| crystal | symmetry | system | method | remark | result |
|---|---|---|---|---|---|
| BaCuO6SiV | P-4 | - | ML-r2SCAN+U | - | incompressibility 57 GPa |
| AuC4In3PZr4 | I-4m2 | - | ML-r2SCAN | - | predicted E_gap 0.00 eV |
| Mg5MnSe6 | C2/m | (001) facet, from the bulk band edges | ML-HSE06 | - | ionisation energy 5.71 eV |
| CuBSe2(101)/HfS3(001) junction | - | - | ML-r2SCAN+rVV10 | this method failed a lab check | separation work 0.40 J/m2 |